* ML BiOBr/Pd(110): ML-r²SCAN+rVV10 with HSE06 band edges (remark: this method failed a lab check) electron barrier -0.22 eV
* monolayer BiOI on WSi2(110): ML-r²SCAN+rVV10 with HSE06 band edges (remark: this method failed a lab check) electron barrier -0.58 eV
* ML PdSe2/Co(10-10): ML-r²SCAN+rVV10 with HSE06 band edges (remark: this method failed a lab check) electron barrier 1.11 eV
* ML SnO/ZrN(100): ML-r²SCAN+rVV10 with HSE06 band edges (remark: this method failed a lab check) electron barrier 1.14 eV
* monolayer WS2 on VN(100): ML-r²SCAN+rVV10 with HSE06 band edges (remark: this method failed a lab check) electron barrier 0.30 eV
* ML Sb2Te3/TiN(100): ML-r²SCAN+rVV10 with HSE06 band edges (remark: this method failed a lab check) electron barrier -0.45 eV
* monolayer MoTe2 on Rh(100): ML-r²SCAN+rVV10 with HSE06 band edges (remark: this method failed a lab check) electron barrier 0.79 eV
* monolayer SnO on Os(0001): ML-r²SCAN+rVV10 with HSE06 band edges (remark: this method failed a lab check) electron barrier 1.72 eV
* ML MoSi2N4/Ru(11-20): ML-r²SCAN+rVV10 with HSE06 band edges (remark: this method failed a lab check) electron barrier 0.10 eV
* ML Bi2Se3/HfSiS: ML-r²SCAN+rVV10 with HSE06 band edges (remark: this method failed a lab check) electron barrier -0.56 eV
* monolayer MoSi2N4 on TaN(100): ML-r²SCAN+rVV10 with HSE06 band edges (remark: this method failed a lab check) electron barrier -0.15 eV
* ML PtS2/Ni(100): ML-r²SCAN+rVV10 with HSE06 band edges (remark: this method failed a lab check) electron barrier 1.25 eV
* monolayer ZrS3 on Ca2N: ML-r²SCAN+rVV10 with HSE06 band edges (remark: this method failed a lab check) electron barrier 0.19 eV
* ML ZrS2/NbC(100): ML-r²SCAN+rVV10 with HSE06 band edges (remark: this method failed a lab check) electron barrier 0.31 eV
* monolayer SnSe2 on Nb2CS2: ML-r²SCAN+rVV10 with HSE06 band edges (remark: this method failed a lab check) electron barrier 0.64 eV
* monolayer PdS2 on Ir(111): ML-r²SCAN+rVV10 with HSE06 band edges (remark: this method failed a lab check) electron barrier 0.75 eV
* ML InSe/Bi(0001): ML-r²SCAN+rVV10 with HSE06 band edges (remark: this method failed a lab check) electron barrier 0.26 eV
* ML GeSe/Sb(0001): ML-r²SCAN+rVV10 with HSE06 band edges (remark: this method failed a lab check) electron barrier 1.05 eV
* ML BiOBr/ZrSiSe: ML-r²SCAN+rVV10 with HSE06 band edges (remark: this method failed a lab check) electron barrier 0.06 eV
* ML SnO/Ta(111): ML-r²SCAN+rVV10 with HSE06 band edges (remark: this method failed a lab check) electron barrier 1.83 eV
* monolayer phosphorene on Zn(0001): ML-r²SCAN+rVV10 with HSE06 band edges (remark: this method failed a lab check) electron barrier 0.35 eV
* ML phosphorene/TiS2: ML-r²SCAN+rVV10 with HSE06 band edges (remark: this method failed a lab check) electron barrier 1.31 eV
* ML α-In2Se3 (octahedral In down)/Zn(0001): ML-r²SCAN+rVV10 with HSE06 band edges (remark: this method failed a lab check) electron barrier -0.52 eV
* ML MoSSe (Se side down)/Au(111): ML-r²SCAN+rVV10 with HSE06 band edges (remark: this method failed a lab check) electron barrier 0.92 eV